Machine-learning estimates, not calculations

[ML-estimated r²SCAN+rVV10] P63/mmc Tl(0001) on R-3m Ca2Pt3O8(0001) (remark: this method failed a lab check: work of separation): interface separation energy = 1.08 J m-2
[ML-estimated r²SCAN+rVV10] hexagonal Nb₂GaC(0001) on orthorhombic IrGe(101): interface separation energy = 4.73 J m-2
[ML-estimated r²SCAN+rVV10] rhombohedral Ba₃Nb₂O₈(0001) on α-CaF₂(111): interface separation energy = 0.31 J m-2
[ML-estimated r²SCAN+rVV10] monoclinic Nb₂Se(001) on CsCl-type VTc(100): interface separation energy = 2.92 J m-2
[ML-estimated r²SCAN+rVV10] trigonal ZrTe₂(0001) on orthorhombic Ca₂Sn(100) (remark: this method failed a lab check: work of separation): interface separation energy = 0.96 J m-2
[ML-estimated r²SCAN+rVV10] Ir(111)/tetragonal zirconia-structured ZrO₂(001) (remark: this method failed a lab check: a work of adhesion's change between two substrates): work of interfacial separation per unit area = 1.44 J m-2
[ML-estimated r²SCAN+rVV10] tetragonal Mo₂N(001) on NaCl-type LiI(100) (remark: this method failed a lab check: work of separation): interface separation energy = 0.69 J m-2
[ML-estimated r²SCAN+rVV10] P42/mnm MoO2(101) on Pm-3m PrB6(111): interface separation energy = 2.12 J m-2